According to ML-r²SCAN+rVV10, CsCl-type PrCd(100) deposited on rhombohedral LaCuO2(01-12) (remark: this method failed a lab check) has an interface separation energy of 1.51 J/m^2.
According to ML-r²SCAN, Tl3NaIrO6 (R-3c, #167) has an estimated energy band gap of 0.00 eV.